formula; theory; remark; interface separation energy [J m-2]
cubic LaPb3(100)/wolframite-type indium niobate (11-1) junction; ML-r2SCAN+rVV10; this method failed a lab check; 1.59
Cmcm ZrGe2(010) on P3121 GeO2(10-10); ML-r2SCAN+rVV10; this method failed a lab check; 2.88
monoclinic tantalum diantimonide (20-1)/fcc copper(111) junction, lattice match 3; ML-r2SCAN+rVV10; this method failed a lab check; 2.08
P-4m2 InGaAs2(112) [zincblende (110)] on Cmcm Pd3S(001); ML-r2SCAN+rVV10; this method failed a lab check; 1.85
tetragonal zinc germanium phosphide (100)/tetragonal hafnium dihydride (101) junction; ML-r2SCAN+rVV10; this method failed a lab check; 1.70
titanium disilicide (021) (Cmcm)/cubic PtSn2(110) junction; ML-r2SCAN+rVV10; this method failed a lab check; 1.66
Pm-3m YZn(100) on P-421m BaTe3(100); ML-r2SCAN+rVV10; this method failed a lab check; 2.85
cubic calcium sulfide (100)/α-Ti2Se(010) junction; ML-r2SCAN+rVV10; this method failed a lab check; 1.11
cubic barium oxide (100)/zinc-blende boron nitride (110) junction; ML-r2SCAN+rVV10; this method failed a lab check; 0.67
fcc copper(111)/orthorhombic tetraindium triselenide (010) junction; ML-r2SCAN+rVV10; this method failed a lab check; 0.91
rhombohedral Pt2Te3(0001)/cubic iron monosilicide (100) junction; ML-r2SCAN+rVV10; this method failed a lab check; 1.43
P213 CoSi(111) on I4/mmm Ca4Sb2O(001); ML-r2SCAN+rVV10; this method failed a lab check; 1.78
cubic HoTl(100)/bcc chromium(110) junction; ML-r2SCAN+rVV10; this method failed a lab check; 3.32
titanium dioxide (101) (I4_1/amd)/cubic carbon(110) junction, lattice match 4; ML-r2SCAN+rVV10; this method failed a lab check; 1.29
I-4 Ni3P(110) on Fm-3m K2SiF6(111); ML-r2SCAN+rVV10; this method failed a lab check; 0.26
Cmcm SnSe(010) on Pna21 ZnGeN2(010); ML-r2SCAN+rVV10; this method failed a lab check; 0.86
cubic thorium mononitride (100)/monoclinic tantalum oxynitride (100) junction; ML-r2SCAN+rVV10; this method failed a lab check; 2.19
cubic magnesium sulfide (100)/orthorhombic strontium carbonate (101) junction; ML-r2SCAN+rVV10; this method failed a lab check; 0.56
tetragonal molybdenum dioxide (100)/cubic Laves phase LuIr2(100) junction, lattice match 3; ML-r2SCAN+rVV10; this method failed a lab check; 3.02
α-Ti3AlC2(0001)/rhombohedral ZnPdF6(01-12) junction; ML-r2SCAN+rVV10; this method failed a lab check; 6.76
cubic Pd16S7(110)/rhombohedral strontium nitride iodide (0001) junction; ML-r2SCAN+rVV10; this method failed a lab check; 0.76
orthorhombic tungsten ditelluride (001)/tetragonal lanthanum oxyfluoride (100) junction; ML-r2SCAN+rVV10; this method failed a lab check; 0.34
L12-ordered CuAu3(111)/cubic niobium monoxide (100) junction, lattice match 2; ML-r2SCAN+rVV10; this method failed a lab check; 3.32
tetragonal dizirconium silicide (101)/tetragonal trinickel phosphide (110) junction; ML-r2SCAN+rVV10; this method failed a lab check; 3.40